Machine-learning estimates, not calculations

| formula | symmetry | system | functional | remark | result |
|---|---|---|---|---|---|
| zinc-blende GaAs | - | mobile interstitial Mn in charge state +3 | surrogate r2SCAN | - | rate-limiting migration barrier 0.88 eV |
| α-Al2O3 | - | Fe_Al-Li_Al pair | estimated HSE06 | - | pair binding energy for a Fermi level at the valence band's top -0.37 eV |
| polar orthorhombic HfO2 | Pca21 | one Be atom in place of a host Hf atom directly beside the As_Hf substitutional defect | ML-predicted HSE06 | shallow levels aren't counted | -3/-5 thermodynamic level (from VBM) 5.12 eV |
| Hf0.5Zr0.5O2 in hafnia's polar orthorhombic form, with Hf and Zr in alternate (001) planes | - | Y_Hf-V_Zr pair | ML-predicted HSE06 | shallow levels aren't counted | thermodynamic -3/-5 level above the valence band 2.19 eV |
| zinc-blende SiGe | F-43m | missing Ge atom next to interstitial Cu, an ordered alloy | ML-predicted HSE06 | shallow levels aren't counted | +1/0 thermodynamic level (from VBM) 0.07 eV |
| rutile (TiO2) | - | complex of Sn at a site normally held by Ti and substitutional Sc on the Ti site at nearest-neighbour separation | ML-HSE06 | - | binding energy (positive if they attract) (Fermi level at the host's own trapped hole's level) -0.01 eV |
| CuAu-I ordered InGaAs2 | - | As substituting for Ga as a nearest neighbour of a single Zn atom replacing Ga, an ordered alloy | ML-estimated HSE06 | shallow levels aren't counted | ε(+1/0) − E_V 0.6 eV |
| cubic GaSb | - | complex of a Ba atom occupying a Ga site and Li substituting for Ga | ML-predicted HSE06 | - | defect-pair binding energy for Ba_Ga(-1) + Li_Ga(-2) → Ba_Ga–Li_Ga(-3) -0.27 eV |
| WSe2 | P63/mmc | Cr_i in the +1 charge state, bulk 2H | ML-predicted r2SCAN | - | energy barrier for diffusion (excluding formation) 0.94 eV |
| C | Fd-3m | interstitial Mn beside Mg in place of one C atom | ML-HSE06 | shallow levels aren't counted | 0/-1 thermodynamic level below the CBM 1.66 eV |
| h-BN | P63/mmc | vacant B site adjacent to In on the B sublattice | surrogate HSE06 | - | complex binding energy for total charge -1 2.45 eV |
| β-Si3N4 | - | interstitial Na directly beside the C_N substitutional defect | ML-predicted HSE06 | - | complex binding energy for total charge -2 -0.12 eV |